Estimated by a model fitted to DFT

When wurtz-kesterite Ag2ZnSiS4(010) deposited on wurtz-stannite Cu2MgSiS4(010) is calculated with ML-estimated r²SCAN+rVV10, the work of separation (WoS) is 0.77 J m⁻².

We ran ML-estimated r²SCAN+rVV10 on cubic niobium carbide (100) deposited on β-Mg2Si(111) (remark: this method failed a lab check: work of separation) and found that its work of separation (WoS) is 1.05 J m⁻².

When tetragonal zinc thiogallate (100) deposited on trigonal calcium metaantimonate (10-12) is calculated with ML-estimated r²SCAN+rVV10, the work of separation (WoS) is 0.96 J m⁻².

When Pm-3m BaMoO3(111) on R-3c Al2O3(0001) is calculated with ML-estimated r²SCAN+rVV10 (remark: this method failed a lab check: work of separation), the work of separation (WoS) is 2.68 J m⁻².

We ran ML-estimated r²SCAN+rVV10 on α2-Ti3Al(10-10) deposited on hcp erbium(10-11) and found that its work of separation (WoS) is 2.98 J m⁻².

When rhombohedral PtTe(0001) deposited on MAX-phase Ti2AlN(10-10) is calculated with ML-estimated r²SCAN+rVV10, the work of separation (WoS) is 1.09 J m⁻².

We ran ML-estimated r²SCAN+rVV10 on P6/mmm NbAu2(10-11) on I-42d AgAlSe2(110) (remark: this method failed a lab check: work of separation) and found that its work of separation (WoS) is 1.52 J m⁻².

When Pnma BaCu2S2(001) on R-3m TlSbTe2(0001) is calculated with ML-estimated r²SCAN+rVV10, the work of separation (WoS) is 0.63 J m⁻².